Properties predicted by machine learning for materials that may not exist (not calculations):

BaZrTeO6 [P-31c], Ba migration by the interstitial mechanism, charge: 2, path: the easiest / ML-r²SCAN on a learned potential's paths / migration barrier: 0.92 eV
MgBe3Se4 [Pm], Se migration by the vacancy mechanism, charge: -2, path: the easiest / ML-r²SCAN on a learned potential's paths / migration barrier: 1.37 eV
B2GeNb4P [P-6m2], niobium interstitial migration, path: the easiest / ML-r²SCAN on a learned potential's paths / migration barrier: 0.93 eV
Au3Ga [Pm-3m], gold vacancy diffusion, path: the easiest / ML-r²SCAN on a learned potential's paths / migration barrier: 0.30 eV
barium oxide [Fm-3m], barium interstitial migration, ion charge: 2, path: the easiest / ML-r²SCAN on a learned potential's paths / migration barrier: 0.25 eV
Heusler Cu2InLa, copper interstitial migration, path: the easiest / ML-r²SCAN on a learned potential's paths / migration barrier: 0.09 eV
cobalt tetraboride [Pnnm], boron vacancy diffusion, path: the easiest / ML-r²SCAN on a learned potential's paths / migration barrier: 0.96 eV
KMo2O12P3 [P-1], potassium vacancy diffusion, ion charge: 3, path: the easiest / ML-r²SCAN+U on a learned potential's paths / migration barrier: 1.02 eV
CuNi2Mo3O12 [C2/m], Ni migration by the vacancy mechanism, charge: 2, path: the easiest / ML-HSE06 on a learned potential's paths / migration barrier: 1.51 eV
Ag2As2Cs2Zn [C2/m], zinc vacancy diffusion, path: the easiest / ML-HSE06 on a learned potential's paths / migration barrier: 0.94 eV
O7Sc2Sn2 [Fd-3m], scandium vacancy diffusion, ion charge: 3, path: the easiest / ML-HSE06 on a learned potential's paths / migration barrier: 2.23 eV
GeO [Pbcm], Ge migration by the vacancy mechanism, charge: 2, path: the easiest / ML-r²SCAN+rVV10 on a learned potential's paths / migration barrier: 0.67 eV
Ca2Sn [I4/mmm], Sn migration by the vacancy mechanism, path: the easiest / ML-r²SCAN on a learned potential's paths / migration barrier: 1.57 eV
CaMgNbVO7 [C2/m], Ca migration by the interstitial mechanism, charge: 2, path: the easiest / ML-HSE06 on a learned potential's paths / migration barrier: 0.46 eV
silica [P4_2/mnm], oxygen interstitial migration, path: the easiest / ML-HSE06 on a learned potential's paths / migration barrier: 0.44 eV
CdTe [F-43m], Cd migration by the vacancy mechanism, charge: 2, path: the easiest / ML-r²SCAN+rVV10 on a learned potential's paths / migration barrier: 0.92 eV
Ge3Na3O14SbSi2 [P321], oxygen interstitial migration, ion charge: -2, path: the easiest / ML-HSE06 on a learned potential's paths / migration barrier: 0.90 eV
La2CoRh2 [R32], Rh migration by the interstitial mechanism, path: the easiest / ML-r²SCAN on a learned potential's paths / migration barrier: 0.62 eV
AsBe2Cs2P [Cm], beryllium vacancy diffusion, ion charge: 3, path: the easiest / ML-r²SCAN on a learned potential's paths / migration barrier: 1.27 eV
dimolybdenum carbide [Pbcn], molybdenum vacancy diffusion, path: the easiest / ML-r²SCAN on a learned potential's paths / migration barrier: 2.39 eV
Cs2B2SeS3 [C2], Cs migration by the vacancy mechanism, charge: 1, path: the easiest / ML-r²SCAN on a learned potential's paths / migration barrier: 0.33 eV
Pb3Al3Ge2SbO14 [P321], Pb migration by the interstitial mechanism, charge: 2, path: the easiest / ML-r²SCAN on a learned potential's paths / migration barrier: 0.35 eV
CoGeS [P21], Co migration by the vacancy mechanism, charge: 1, path: the easiest / ML-r²SCAN on a learned potential's paths / migration barrier: 2.19 eV
HfO4Sr2 [Pbam], strontium vacancy diffusion, ion charge: 2, path: the easiest / ML-r²SCAN on a learned potential's paths / migration barrier: 0.67 eV